Surrogate-model predictions

[ML-estimated r2SCAN+rVV10] P-1 Ca2V2O7(101) on I4/mmm SrO2(001): work of separation = 0.58 J m⁻²
[ML-estimated r2SCAN+rVV10] K₂PtCl₆(100) (Fm3̄m)/LiOH(001) (P4/nmm) stack: work of separation = 0.24 J m⁻²
[ML-estimated r2SCAN+rVV10] W(100) (Im3̄m)/Fe₄N(111) (Pm3̄m) stack: work of separation = 5.34 J m⁻²
[ML-estimated r2SCAN+rVV10] Ni₂B(211) (I4/mcm)/SrO₂(001) (I4/mmm) stack (remark: this method failed a lab check: work of separation): work of separation = 1.75 J m⁻²
[ML-estimated r2SCAN+rVV10] ZrRu(100) (Pm3̄m)/Pt(111) (Fm3̄m) stack: work of separation = 5.57 J m⁻²
[ML-estimated r2SCAN+rVV10] NbB(001) (Cmcm)/ScVO₄(100) (I4₁/amd) stack (remark: this method failed a lab check: work of separation): work of separation = 1.49 J m⁻²
[ML-estimated r2SCAN+rVV10] BN(110) (F4̄3m)/ZnTe(110) (F4̄3m) stack: work of separation = 0.27 J m⁻²
[ML-estimated r2SCAN+rVV10] Pnma CoB(001) on I-42d CuInSe2(103) (remark: this method failed a lab check: work of separation): work of separation = 2.08 J m⁻²
[ML-estimated r2SCAN+rVV10] Mo(110) (Im3̄m)/Si(111) (Fd3̄m) stack (remark: this method failed a lab check: work of separation): work of separation = 3.82 J m⁻²
[ML-estimated r2SCAN+rVV10] PbTe(100) (Fm3̄m)/CuNbO₃(110) (C2/m) stack: work of separation = 0.62 J m⁻²
[ML-estimated r2SCAN+rVV10] PdGa(110) (P2₁3)/Na₂Se(110) (Fm3̄m) stack (remark: this method failed a lab check: work of separation): work of separation = 0.99 J m⁻²
[ML-estimated r2SCAN+rVV10] P6/mmm ThIr5(0001) on Fm-3m ScB12(111): work of separation = 6.47 J m⁻²
[ML-estimated r2SCAN+rVV10] ErSb(100) (Fm3̄m)/BaTiF₆(112̄0) (R3̄m) stack (remark: this method failed a lab check: work of separation): work of separation = 0.57 J m⁻²
[ML-estimated r2SCAN+rVV10] SnSe₂(0001) (P3̄m1)/Si₂N₂O(010) (Cmc2₁) stack: work of separation = 0.37 J m⁻²
[ML-estimated r2SCAN+rVV10] Fm-3m HoS(100) on I-42m Ag2ZnSnS4(001) (remark: this method failed a lab check: work of separation): work of separation = 1.27 J m⁻²
[ML-estimated r2SCAN+rVV10] P-421c Pd4Se(001) on P63/mmc Re(10-11): work of separation = 5.11 J m⁻²